Surrogate-model predictions for possibly hypothetical materials (not calculations)

[ML-r²SCAN] La3Se4/F-terminated diamond(110) Schottky junction: interface energy = -4.2 J m⁻²
[ML-r²SCAN] tetragonal Al5Co2Mn [P4/mmm]: estimated bandgap energy = 0.0 eV
[an ML model of a dielectric-dependent hybrid + spin-orbit coupling] interface of β-AlInxGa1−xO3 (x = 0.25) with β-Al1.25In0.25Ga0.5O3, coherently strained to (001)-oriented β-Al1.25In0.25Ga0.5O3 (remark: this method failed a lab check): valence band offset E_v(β-AlIn0.25Ga0.75O3) − E_v(β-Al1.25In0.25Ga0.5O3) = 0.1 eV
[ML-r²SCAN] Sc5Sn3/N-terminated diamond(001) Schottky junction: interface energy = 1.2 J m⁻²